Estimates from a network trained on simulations for materials that may not exist (not simulated directly).

crystal, symmetry, method, ΔEf with SOC [eV per atom]
Mg2ZnIrSn4, "Amm2, #38", ML-DFT (r2SCAN), -0.15
Sc2Ga2CoB2Ir, "P-62m, #189", ML-DFT (r2SCAN), -0.61
Mg2SnO4, Pccn, ML-DFT (r2SCAN), -2.46
HfNiRhGe2, I-4m2, ML-DFT (r2SCAN), -0.54